Output of a DFT surrogate for known or invented materials.

Calculations on Ca2FeTl2Si3O13 (P21/m) with ML-r²SCAN+U shifted to the HSE06 gap yield an estimated absorption onset energy minus bandgap of 0.174 eV.
Calculations on YCo5W7 (Imm2, no. 44) with ML-r²SCAN yield a B of 241 GPa.
Calculations on GaZrNiPd (F-43m, no. 216) with ML-r²SCAN yield an imaginary dielectric function ε_2 (interband only) at 5 eV of 11.4.
With ML-r²SCAN, we obtain for V3MoSeO7 (Immm, no. 71) a θ_CW of 179 K.